Machine-learning estimates for materials that may not exist (not simulated directly):

[ML-r2SCAN] Ti2VSc in P4/mmm: spin polarization ratio at the Fermi level = 0 %